Estimates for ideal, clean interfaces

surrogate r2SCAN+rVV10 run on tetragonal ZrH2 (101)/fcc Cu (100) stack finished: ideal work of separation = 2.51 J/m²
surrogate r2SCAN+rVV10 run on fcc Co (110)/ferroelectric orthorhombic HfO2 (110) stack (remark: this method failed a lab check: work of separation) finished: ideal work of separation = 2.44 J/m²
surrogate r2SCAN+rVV10 run on Fm-3m NbN(100) on Cmcm Ca3VN3(100) (remark: this method failed a lab check: work of separation) finished: ideal work of separation = 1.17 J/m²
surrogate r2SCAN+rVV10 run on cubic CoSi2 (110)/cubic Fe4N (111) stack finished: ideal work of separation = 4.44 J/m²
surrogate r2SCAN+rVV10 run on Fm-3m PtSn2(110) on P6/mmm VB2(10-12) finished: ideal work of separation = 2.43 J/m²
surrogate r2SCAN+rVV10 run on B2 ErMg (100)/orthorhombic LaFeO3 (100) stack (remark: this method failed a lab check: work of separation) finished: ideal work of separation = 2.92 J/m²
surrogate r2SCAN+rVV10 run on Ni (001) in contact with Co-terminated CoSi (111) (remark: this method has passed no lab check, and failed one on pairs that react) finished: ideal work of separation = 4.03 J/m²
surrogate r2SCAN+rVV10 run on trigonal Co2AlSi2 (0001)/antifluorite Rh2P (111) stack finished: ideal work of separation = 3.68 J/m²
surrogate r2SCAN+rVV10 run on Pt (111) in contact with Si2N2O (010) (remark: this method failed its lab check) finished: ideal work of separation = 2.22 J/m²
surrogate r2SCAN+rVV10 run on hexagonal AlB2 (10-12)/tetragonal CrO2 (100) stack finished: ideal work of separation = 3.23 J/m²
surrogate r2SCAN+rVV10 run on P6/mmm YSi2(11-20) on P-6m2 WC(10-11) finished: ideal work of separation = 3.08 J/m²
surrogate r2SCAN+rVV10 run on rhombohedral LaAlO3 (10-14)/rhombohedral Sr3P2O8 (01-12) stack finished: ideal work of separation = 1.2 J/m²
surrogate r2SCAN+rVV10 run on hexagonal TaB2 (10-12)/orthorhombic YSi (001) stack finished: ideal work of separation = 2.52 J/m²
surrogate r2SCAN+rVV10 run on Fm-3m ScSe(100) on I4/mmm SnF4(001) (remark: this method failed a lab check: work of separation) finished: ideal work of separation = 2.06 J/m²
surrogate r2SCAN+rVV10 run on rock-salt ErAs (100)/cubic BP (100) stack (remark: this method failed a lab check: work of separation) finished: ideal work of separation = 1.72 J/m²
surrogate r2SCAN+rVV10 run on CsCl-type NdCd (100)/hexagonal PbI2 (0001) stack (remark: this method failed a lab check: work of separation) finished: ideal work of separation = 1.08 J/m²
surrogate r2SCAN+rVV10 run on Pd (111) in contact with corundum-type In2O3 (0001) (remark: this method failed a lab check: a work of adhesion's change between two substrates) finished: ideal work of separation = 1.44 J/m²
surrogate r2SCAN+rVV10 run on Pm-3n Cr3Si(100) on Fm-3m TaC(100) finished: ideal work of separation = 3.77 J/m²
surrogate r2SCAN+rVV10 run on orthorhombic Sn2S3 (001)/c-BN (110) stack finished: ideal work of separation = 0.45 J/m²
surrogate r2SCAN+rVV10 run on rutile IrO2 (110)/hexagonal Mg (0001) stack finished: ideal work of separation = 3.53 J/m²
surrogate r2SCAN+rVV10 run on I4/mmm K2HgO2(001) on P21/c TaON(111) finished: ideal work of separation = 0.41 J/m²
surrogate r2SCAN+rVV10 run on orthorhombic Ru2Si (010)/tetragonal Hf3Te2 (001) stack finished: ideal work of separation = 1.19 J/m²
surrogate r2SCAN+rVV10 run on CaCu5-type YCo5 (0001)/rhombohedral SnSb2Te4 (0001) stack (remark: this method failed a lab check: work of separation) finished: ideal work of separation = 1.58 J/m²
surrogate r2SCAN+rVV10 run on trigonal SiO2 (10-10)/orthorhombic CaSc2O4 (001) stack finished: ideal work of separation = 2.44 J/m²
surrogate r2SCAN+rVV10 run on Fm-3m ScB12(110) on P42/mnm MoO2(100) finished: ideal work of separation = 2.65 J/m²
surrogate r2SCAN+rVV10 run on Pnma Pd3B(001) on P6/mmm AlB2(0001) finished: ideal work of separation = 3.83 J/m²
surrogate r2SCAN+rVV10 run on Ir(001) on Ni2B(112) (CuAl2 structure) (remark: this method has passed no lab check, and failed one on pairs that react) finished: ideal work of separation = 4.91 J/m²
surrogate r2SCAN+rVV10 run on cubic KCl (100)/tetragonal KGa3 (112) stack finished: ideal work of separation = 0.31 J/m²
surrogate r2SCAN+rVV10 run on tetragonal Si3Ge (210) [diamond structure (310)]/orthorhombic Sr2Sn (001) stack finished: ideal work of separation = 1.82 J/m²
surrogate r2SCAN+rVV10 run on Y(0001) on KBr(001) (rock salt structure) (remark: this method failed a lab check: a work of adhesion's change between two substrates) finished: ideal work of separation = 0.44 J/m²
surrogate r2SCAN+rVV10 run on tetragonal PrSF (001)/cubic GaSb (100) stack finished: ideal work of separation = 0.39 J/m²
surrogate r2SCAN+rVV10 run on antifluorite K2S (110)/α-Cr2O3 (01-12) stack finished: ideal work of separation = 0.89 J/m²